A fitted model's guesses (not calculations)

Calculations on the Hf2Au/Si(110) interface, with Se segregated at the interface with ML-r2SCAN with HSE06 band edges (remark: this method failed a lab check) yield an electron barrier of 0.28 eV.
With ML-r²SCAN, we obtain for As1 Hf1 Rb1 S1 in P21/m a mean lattice thermal conductivity with one isotope of each element at 300 K by the Boltzmann equation in r2SCAN of 3.15 W/(m K).
With ML-r²SCAN, we obtain for AuGa3N4 in Pmc21 a formation energy of -0.23 eV per atom.
Calculations on β-Ga2O3/β-Al1.5In0.5O3 on β-Al1.25Ga0.75O3(001) with an ML model of a dielectric-dependent hybrid+SOC (remark: this method failed a lab check) yield an electron barrier from the first layer into the second of 0.75 eV.
Calculations on the YAl0.5Sc0.5O3–SrGeO3 heterointerface, strained to Na0.5Ag0.5SbO3 (001) with an ML model of a dielectric-dependent hybrid+SOC (remark: this method failed a lab check) yield a hole barrier from the first layer into the second of -0.09 eV.
Calculations on the Pt2Ge/In2AsP(110) interface with ML-r²SCAN yield an interface energy of 0.31 J/m².
Calculations on AgScSe2(10-12) on a Ca3AsN(110) substrate with ML-r2SCAN+rVV10 with HSE06 band edges yield a valence offset (film less substrate) of -0.89 eV.
Calculations on Tc(SO4)2 in C2/c with ML-r²SCAN yield an electron effective mass of 25.3 electron masses.
Calculations on a substitutional Al impurity at the Pd site in Ba1 Pd1 S2 in Cmcm with ML-DD-RSH-CAM (remark: further charges may be stable) yield a transition level above valence band (+1/0) of 1.47 eV.
Calculations on Pt(111) on Ti-ended Ti2AlC(0001) (211 MAX structure) with ML-r2SCAN+rVV10 (remark: this method failed a lab check) yield a work of separation of 6.23 J/m².
Calculations on Ge2 Pd2 Sr1 in P4/nmm with ML-r²SCAN yield a predicted band gap of 0.00 eV.
With ML-r²SCAN, we obtain for O3 Rb2 Te2 in I213 (temperature: 300) a mean lattice thermal conductivity with one isotope of each element at 300 K by the Boltzmann equation in r2SCAN of 0.51 W/(m K).
With ML-r2SCAN+rVV10, we obtain for Ba3 S1 Sr1 in Pm-3m a bulk modulus of 16.5 GPa.
Calculations on a substitutional K impurity at the Ba site in Ba1 O9 Si3 Sn1 in P-6c2 with ML-DD-RSH-CAM (remark: further charges may be stable) yield a transition level above valence band (0/-1) of 2.28 eV.
With ML-r2SCAN+rVV10, we obtain for amorphous titanium-tellurium-selenium (30 at.% Ti, 35 at.% Te and 35 at.% Se) (remark: a learned potential made the glass) a Young's modulus of 32.1 GPa.
Calculations on the ScAl3(100)/KF(100) contact with ML-r2SCAN+rVV10 with HSE06 band edges (remark: this method failed a lab check) yield an electron barrier of 1.13 eV.
Calculations on a (110) slab of Ag1 As1 Nb2 S10 in C2/c (from the bulk band edges) with ML-HSE yield an ionization energy of 5.63 eV.
With ML-HSE, we obtain for AgMgNiF6 in C2/c an electronic permittivity of 2.75.
Calculations on the AlB2-type YSi2(10-10)/AlGaN2(100) [wurtzite (11-20)] contact with ML-r2SCAN+rVV10 with HSE06 band edges (remark: this method failed a lab check) yield an electron barrier of 1.58 eV.
With ML-r2SCAN+rVV10, we obtain for a (001) slab of C8H10N4O2 in P21/c (from the bulk band edges) an ionization energy of 5.91 eV.
Calculations on amorphous gallium-germanium-tellurium-selenium (20 at.% Ga, 11 at.% Ge, 6 at.% Te and 63 at.% Se) with ML-r2SCAN+rVV10 (remark: a learned potential made the glass) yield a density of 4.54 g/cm³.
With ML-r²SCAN, we obtain for Ge2 Nb3 Pb8 Si6 V1 in P4/mbm a predicted band gap of 0.00 eV.
With ML-r²SCAN, we obtain for Nb2 Ti1 in Fd-3m (remark: without LO-TO splitting) a highest zone-center phonon of 263 cm⁻¹.
Calculations on a neutral C vacancy in KCO2 in Cm (C-rich) with ML-r²SCAN yield a formation energy of 3.69 eV.